compound	space group	case	method	electron affinity (EA) [eV]
(0 1 0)-oriented CaTaO3 surface	P-1	from the bulk band edges	ML-HSE06 hybrid DFT	1.81